ML-r2SCAN and r2SCAN+rVV10 gives RbInS2 (R-3m) an ε(0) of 12. ML-r²SCAN predicts that Li4Tc4PbO11 (P1) has an ε(0) of 25. ML-r²SCAN predicts that In(H2SbO4)3 (R3c) has an ε(0) of 8. ML-r²SCAN predicts that Ca2MgUO6 (P2_1/c) has an ε(0) of 15. ML-r2SCANh gives La2InN3 (C2/c) an ε(0) of 42. ML-r2SCAN+rVV10 predicts that Mg2HgCdSe4 (Pmn2_1) has an ε(0) of 10. ML-r2SCAN+rVV10 predicts that MgB2S4 (R-3m) has an ε(0) of 7. ML-r2SCANh gives Ba2AgO3 (Cmcm) an ε(0) of 17. ML-r2SCAN and r2SCAN+rVV10 gives Cs2PdSe3 (P-1) an ε(0) of 9. ML-r2SCAN and r2SCAN+rVV10 gives BiSb3Se6 (R3m) an ε(0) of 113. ML-HSEsol predicts that InTlP2 (P2_1/c) has an ε(0) of 20. ML-r2SCAN and HSE06 predicts that AgIrZn2F8 (I422) has an ε(0) of 6.3.